Output of a DFT surrogate for materials that may not exist (not first-principles results):

Compound & Space group & System & Method & Close anti-site pair energy [eV] \\
\hline
Fe$_2$SeO$_6$ & P4$_2$/mnm & Fe–Se exchange defect, charge: 0 & ML-r²SCAN+U & 1.15 \\
ZnGa$_{17}$N$_{18}$ & Cm & Ga–Zn exchange defect, charge: 0 & ML-r2SCAN & -0.26 \\